Surrogate-model predictions

- hexagonal titanium diboride (0001) covered by B2 VTc(110): surrogate r2SCAN+rVV10 work of separation (WoS) 5.85 J/m²
- hexagonal YGa2(0001) covered by hexagonal Ru7B3(0001): surrogate r2SCAN+rVV10 work of separation (WoS) 3.86 J/m²